A machine-learned model estimated all of the following values to approximate the stated functional; they are not calculations or measurements. Some random noise has been added.

Within the ML-estimated HSE06 approximation, the pairwise binding energy for the nearest-neighbour configuration of one Al atom in place of a host Ge atom and Ta occupying one Si site in SiGe (F-43m) (remark: all defects neutral) takes the value about 1.1 eV.
In the case of zinc-blende ZnS with the Ag interstitial sitting right next to substitutional Se on the S site (remark: all defects neutral), the defect-defect binding energy from ML-estimated HSE06 is about 0.4 eV.
ML-estimated r2SCAN predicts the dopant segregation energy for an interface between amorphous HfO2 and Si(001) containing the Ag interstitial (remark: an idealized interface; a learned potential made the glass) to be about -1.44 eV.
The ML-estimated HSE06 prediction for the complex binding energy (sum of the two neutral formation energies minus that of the neutral pair) of substitutional Si immediately neighbouring a substitutional Mo atom in germanium is about 0.3 eV.
Using ML-estimated r2SCAN+rVV10, we find that the work of separation after relaxation for Rh(111)/rock salt-type TiN(001) with Cr at 5.6 atoms per nm² between film and substrate (remark: this method has passed no lab check, and failed one on pairs that react) is about 4.2 J/m2.
With exchange and correlation described by ML-estimated r2SCAN, the dopant segregation energy (positive if the dopant prefers the semiconductor interior to every interface site) for Zn substituting for Si at the SiGe(001) face beneath a layer of PdIn (remark: an idealized interface) is -1.1 eV.
Q: What is the ML-estimated HSE06 pair binding energy for bulk 2H-MoS2 with C on the S sublattice sitting right next to one N atom in place of a host S atom (remark: all defects neutral)? A: about 0.5 eV.
If ML-estimated HSE06 is used for substitutional N paired with substitutional Zr at nearest-neighbour distance in Si (remark: all defects neutral), the resulting pairwise binding energy is about 2.1 eV.
Property: binding energy (separated minus paired, all defects neutral); system: the Hf_La substitutional defect and a single Cl atom replacing O on neighbouring sites in La2O3; ML-estimated HSE06 value: 0.80 eV.
ML-estimated HSE06 predicts the binding energy (neutral pair relative to its separate neutral parts, positive if bound) for S on the N sublattice directly beside Au substituting for Al in AlN (P63mc) to be 4.75 eV.
Our ML-estimated HSE06 estimate of the pairwise binding energy for a defect pair in GaP (F-43m) with F occupying one P site next to the Hf-on-Ga substitution (remark: all defects neutral) is 1.0 eV.
For the 1NN complex of the Ru interstitial with Se on a host lattice site in Ge, ML-estimated HSE06 gives the pair dissociation energy (energy needed to split the neutral pair into isolated neutral defects) as about 1.2 eV.
The value we adopt for the ML-estimated r2SCAN segregation energy (minimum dopant energy over interface sites minus its energy within the semiconductor) of Hf2Si on Ge(001) with a substitutional S atom at the interface (remark: an idealized interface) is -3.8 eV.
For a system consisting of Ru substituting for Ge with substitutional Ba on the Ge site as its nearest neighbour in SiGe, ordered as zinc blende (the real alloy is random), the ML-estimated HSE06 pair dissociation energy (energy needed to split the neutral pair into isolated neutral defects) is 1.39 eV.
Modelling the B-on-Ge substitution where Y5Si3 meets Ge(001) (remark: an idealized interface) with ML-estimated r2SCAN, one finds that the segregation energy per dopant atom is -0.5 eV.
